Crystal  Symmetry  Case  Functional  Remark  Result
ordered RuSe$_{0.25}$S$_{1.75}$  R3, No. 146  (11$\bar{2}$0)-oriented surface  ML-DFT (r2SCAN)  -  ΔE_H$_{2}$O* (r2SCAN) -0.98 eV
amorphous Ag$_{13}$S$_{87}$  -  -  ML-r2SCAN+rVV10  a learned potential made the glass  tensile modulus 17.8 GPa
LaPtP  Pnma, No. 62  (001)-oriented surface  ML-DFT (r2SCAN)  -  surface energy σ 1.13 J/m²
La$_{2}$Sc$_{3}$In$_{3}$O$_{12}$  P2$_{1}$, No. 4  lanthanum interstitial (La$_{\mathrm{i}}$)  ML-r2SCAN with HSE06 band edges  further charges may be stable  (−/0) defect level above the top of the valence band 4.29 eV
Zn$_{0.5625}$Cd$_{0.4375}$Se/InAs on a (001) GaSb substrate  -  -  ML-HSE06 with spin–orbit coupling  this method failed a lab check  CBM of InAs relative to Zn$_{0.5625}$Cd$_{0.4375}$Se -0.54 eV
SrCu15O16  Cmmm  -  ML-r2SCAN, quasi-harmonic to first order  -  α$_{V}$/3 at 300 K (r2SCAN) 7.5 ppm/K
BiGaTiS$_{5}$  Pnma, No. 62  -  ML-r2SCAN+rVV10  -  shear modulus 22.3 GPa
YPd3 on diamond(001)  -  -  ML-r2SCAN with HSE06 band edges  this method failed a lab check  electron barrier height 4.38 eV
SrMgP$_{2}$O$_{7}$  P$\bar{1}$, No. 2  lithium on the magnesium site (Li$_{\mathrm{Mg}}$)  ML-DD-RSH-CAM  further charges may be stable  (−/0) defect level above the top of the valence band 2.59 eV
MgGa$_{2}$SnN$_{4}$  I$\bar{4}$2m, No. 121  (114)-oriented surface, from the bulk band edges  ML-DFT (r2SCAN)  -  VBM depth below vacuum 5.60 eV
Ca4Ga7AlO16  P21  (001) surface  ML-DFT (r2SCAN)  -  surface energy σ 1.29 J/m²
Ba$_{6}$Sn$_{2}$PF  Fm$\bar{3}$m, No. 225  (111)-oriented surface  ML-r2SCAN+rVV10  -  surface energy σ 0.60 J/m²
CuGeO3  P21/m  (101) surface  ML-r2SCAN+U+rVV10  -  VBM depth below vacuum 7.37 eV
Cu with As in solid solution (500 K)  -  -  ML-DFT (r2SCAN)  -  ΔG$_{seg}$ (bulk → GB) -0.62 eV
amorphous Zn56Sb27Te17 oxide  -  -  ML-r2SCAN+rVV10  a learned potential made the glass  dens. 5.77 g/cm³
amorphous Si$_{0.47}$Al$_{0.46}$Y$_{0.07}$O$_{0.694}$N$_{0.694}$  -  -  ML-r2SCAN with HSE06's shift  a learned potential made the glass; this method failed a lab check  predicted Tauc bandgap E$_{g}$ 4.82 eV